Estimates from a network trained on simulations for possibly hypothetical materials (not first-principles results)

Formula & Space group & Theory & Result \\
\hline
Ti20ZnRh3S40 & R-3m, No. 166 & ML-r2SCAN & plasma frequency ωp 1.4 eV \\
GaTi8N4 & I4/m, No. 87 & ML-r2SCAN & plasma frequency ωp 2.6 eV \\
Ba6Sc8Al27In9Ag2 & R-3m, No. 166 & ML-r2SCAN & plasma frequency ωp 2.6 eV \\
TiFe6Co & I4/mmm, No. 139 & ML-r2SCAN & plasma frequency ωp 4.4 eV \\
Ca2YHfSb4 & P2/m, No. 10 & ML-r2SCAN+rVV10 & plasma frequency ωp 2.8 eV \\
Sc6Pd5La & Cmmm & ML-r2SCAN & plasma frequency ωp 4.0 eV \\
CaBeSi & P63/mmc, No. 194 & ML-r2SCAN & unscreened plasma frequency ωp from the r²SCAN functional 1.7 eV \\
Ba21GaSiSb8 & P63/mmc, No. 194 & ML-r2SCAN+rVV10 & plasma frequency ωp 1.0 eV \\
Ba3In9Si2Ag5Sn2 & Fddd, No. 70 & ML-r2SCAN & plasma frequency ωp 3.1 eV \\
Fe4Ni5Al10 & R-3m, No. 166 & ML-r2SCAN & plasma frequency ωp 2.6 eV \\
K4Ti6Nb2Se3S10 & I4mm, No. 107 & ML-r2SCAN & plasma frequency ωp 1.7 eV \\
nickel monosilicide & Pnma, No. 62 & ML-r2SCAN, from the Fermi surface & mean intraband plasma frequency 5.5 eV \\